ML estimates for materials that may not exist

Within ML-r²SCAN, Rb2PtNpO6 (space group No. 139) is found to have a bulk resistivity at room temperature of 48 μΩ cm.

Within ML-r2SCAN+rVV10, tungsten(110) on top of TiO2-ended cubic perovskite-type strontium titanate (001) (remark: this method failed a lab check) is found to have a W_sep of 2.3 J/m^2.

Li2MgBi6Te11 (space group No. 185) was studied in ML-r2SCAN+rVV10, where its estimated VBM–CBM gap equals 1.0 eV.

Within ML-r2SCAN+rVV10, CuPd(110) on top of B-ended aluminium diboride-type tantalum diboride (0001) (remark: this method failed a lab check) is found to have a W_sep of 3.6 J/m^2.

SrCa8 (107) (space group No. 139) was studied in ML-r²SCAN, where its adsorption energy E_ads of N at the r2SCAN level equals -2.0 eV.

La3Pt2 (space group R-3) was studied in ML-r²SCAN, where its bulk modulus equals 62 GPa.

Within ML-r2SCAN+U, MgGeAu2O6 (space group No. 15) is found to have an E_f of -1.2 eV atom⁻¹.

MnIrAsO6 (space group No. 163) was studied in ML-HSE, where its estimated VBM–CBM gap equals 0.3 eV.

Within ML-r²SCAN, Y3Mg3N (space group No. 227) is found to have a bulk resistivity at room temperature of 119 μΩ cm.

Interstitial As in magnesium silicon arsenide (MgSiAs2) (space group No. 122) was studied in ML-r2SCAN with HSE06 band edges (remark: further charges may be stable), where its E(0/+) - E_VBM equals 0.8 eV.

HfTaCN (space group P-3m1) was studied in ML-r²SCAN, where its bulk modulus equals 298 GPa.

Bi migration by the interstitial mechanism in LuBiO3 (space group R-3) (charge: 2, path: the easiest) was studied in ML-r2SCAN on a learned potential's paths, where its migration barrier equals 0.8 eV.

Within ML-r2SCAN+rVV10, Mg4ZrC2N6 (space group P-1) is found to have an effective mass of electrons of 0.9 m0.

Within ML-r2SCAN+rVV10, amorphous Ge34Sb17Se49 (remark: a learned potential made the glass) is found to have a ΔE_form of -0.1 eV atom⁻¹.

the cubic thorium(110)/cubic cadmium selenide (110) interface was studied in ML-r2SCAN+rVV10 with HSE06 band edges (remark: this method failed a lab check), where its electron Schottky barrier equals -0.3 eV.

Within ML-r²SCAN, a neutral Ni vacancy in Ni17Pt12Sn20 (space group No. 217) (Ni-rich) is found to have a defect formation energy of -0.1 eV.

Within ML-r²SCAN, Y2ZnSn (space group P21/m) is found to have an E_f of -0.7 eV atom⁻¹.

Within ML-r²SCAN, K in Ir at 550 K is found to have a grain-boundary segregation free energy ΔG_seg of -2.1 eV.

Within ML-r2SCAN+rVV10, iron(110) on top of VSi-ended A15-type trivanadium silicide (001) (remark: this method failed a lab check) is found to have a W_sep of 4.5 J/m^2.

NaCu3Zr2O6 (space group No. 193) was studied in ML-r²SCAN (remark: without LO-TO splitting), where its highest Γ-point phonon frequency equals 773 cm^-1.

A neutral Ca vacancy in CaMn2As2 (space group No. 139) (Ca-rich) was studied in ML-r²SCAN, where its defect formation energy equals 3.0 eV.

Within ML-r²SCAN, ZnHfTiO5 (space group Pmma) is found to have a low-frequency dielectric constant of 24.

Within ML-GGA-PBEsol, V5Bi10Ir6O36 (space group No. 12) is found to have a bulk resistivity at room temperature of 102 μΩ cm.

a PbZrxTi1−xO3 (x = 0.75)/barium titanate heterostructure, coherently strained to (001)-oriented GdScO3 was studied in an ML model of a dielectric-dependent hybrid + spin-orbit coupling (remark: this method failed a lab check), where its conduction band step from PbZr0.75Ti0.25O3 to BaTiO3 equals -0.6 eV.